Surrogate-model predictions

LaYO₃ (100) (Pnma) deposited on SrN₆ (011) (Fddd) by estimated r2SCAN+rVV10 → work of separation 1.08 J/m²
Ti₂AlN (10-10) (P6₃/mmc) deposited on MgF₂ (110) (P4₂/mnm) by estimated r2SCAN+rVV10 (remark: this method failed a lab check: work of separation) → work of separation 0.87 J/m²
C2/c BiVO4(010) on C2/c LiTa3O8(110) by estimated r2SCAN+rVV10 → work of separation 0.55 J/m²
Ti₃InN (100) (Pm-3m) deposited on PtSi (100) (Pnma) by estimated r2SCAN+rVV10 → work of separation 3.4 J/m²
CuS₂ (110) (Pa-3) deposited on VB₂ (10-11) (P6/mmm) by estimated r2SCAN+rVV10 → work of separation 1.96 J/m²
I4/mmm HfH2(101) on I-42m Cu2CdSnS4(001) by estimated r2SCAN+rVV10 (remark: this method failed a lab check: work of separation) → work of separation 1.29 J/m²
LiF (100) (Fm-3m) deposited on HfSe₃ (001) (P2₁/m) by estimated r2SCAN+rVV10 → work of separation 0.27 J/m²
Co₂FeGa (100) (Fm-3m) deposited on MgAl₂O₄ (100) (Fd-3m) by estimated r2SCAN+rVV10 (remark: this method failed a lab check: work of separation) → work of separation 2.43 J/m²
Ce (111) in contact with Nb-terminated NbB₂ (0001) (aluminium diboride structure) by estimated r2SCAN+rVV10 (remark: this method has passed no lab check, and failed one on pairs that react) → work of separation 3.48 J/m²
YbSi₂ (10-11) (P6/mmm) deposited on CoGe (100) (C2/m) by estimated r2SCAN+rVV10 → work of separation 2.47 J/m²
Ce (111) in contact with VN (110) (rock salt structure) by estimated r2SCAN+rVV10 (remark: this method has passed no lab check, and failed one on pairs that react) → work of separation 3.81 J/m²
CuSbS₂ (001) (Pnma) deposited on LaN (100) (Fm-3m) by estimated r2SCAN+rVV10 → work of separation 1.14 J/m²
ZnGeN₂ (100) (Pna2₁) deposited on B₆As (01-12) (R-3m) by estimated r2SCAN+rVV10 → work of separation 3.49 J/m²
Nb₅Ge₃ (110) (I4/mcm) deposited on Mo₃Ga (100) (Pm-3n) by estimated r2SCAN+rVV10 → work of separation 4.67 J/m²
Pm-3m ErMg(100) on Fm-3m NaH(100) by estimated r2SCAN+rVV10 (remark: this method failed a lab check: work of separation) → work of separation 0.76 J/m²
SrPd₅ (0001) (P6/mmm) deposited on Au (111) (Fm-3m) by estimated r2SCAN+rVV10 → work of separation 2.78 J/m²
P-62m SrAs(10-10) on Pbcn Rh2S3(010) by estimated r2SCAN+rVV10 → work of separation 1.83 J/m²
Au (001) in contact with ZrSiO₄ (100) (zircon structure) by estimated r2SCAN+rVV10 (remark: this method failed a lab check: a work of adhesion's change between two substrates) → work of separation 0.71 J/m²
PtSn₂ (111) (Fm-3m) deposited on Ta (111) (Im-3m) by estimated r2SCAN+rVV10 → work of separation 3.8 J/m²
NbIr₃ (100) (Pm-3m) deposited on Nb₂B₃ (111) (Cmcm) by estimated r2SCAN+rVV10 → work of separation 4.6 J/m²
P-3m1 PtTe2(0001) on Fd-3m LaRh2(111) by estimated r2SCAN+rVV10 → work of separation 1.78 J/m²
Ti₈C₅ (0001) (R-3m) deposited on RbDyO₂ (0001) (R-3m) by estimated r2SCAN+rVV10 (remark: this method failed a lab check: work of separation) → work of separation 0.47 J/m²
Co (111) (Fm-3m) deposited on LaPd₃ (111) (Pm-3m) by estimated r2SCAN+rVV10 → work of separation 2.81 J/m²
FeCo (110) (Pm-3m) deposited on CrB₄ (001) (Pnnm) by estimated r2SCAN+rVV10 → work of separation 4.88 J/m²
Au (001) in contact with Sr-terminated SrZrO₃ (101) (orthorhombic perovskite structure) by estimated r2SCAN+rVV10 (remark: this method failed a lab check: a work of adhesion's change between two substrates) → work of separation 0.92 J/m²
CaTiO₃ (010) (Pnma) deposited on CaMoO₄ (001) (I4₁/a) by estimated r2SCAN+rVV10 → work of separation 1.42 J/m²
CaAg (001) (Cmcm) deposited on HfSi (001) (Pnma) by estimated r2SCAN+rVV10 → work of separation 1.82 J/m²
SrMg (110) (Pm-3m) deposited on Tc (0001) (P6₃/mmc) by estimated r2SCAN+rVV10 → work of separation 2.4 J/m²
CuBSe₂ (110) (I-42d) deposited on LiTa₃O₈ (110) (C2/c) by estimated r2SCAN+rVV10 → work of separation 0.48 J/m²
Co₂MnSi (111) (Fm-3m) deposited on Co₂AlSi₂ (0001) (P-3m1) by estimated r2SCAN+rVV10 → work of separation 5.46 J/m²
P21/m Zn3Mo2O9(001) on Fd-3m C(110) by estimated r2SCAN+rVV10 → work of separation 1.4 J/m²
Li (110) in contact with MgCO₃ (10−14) (calcite structure) by estimated r2SCAN+rVV10 (remark: this method failed a lab check: a work of adhesion's change between two substrates) → work of separation 0.74 J/m²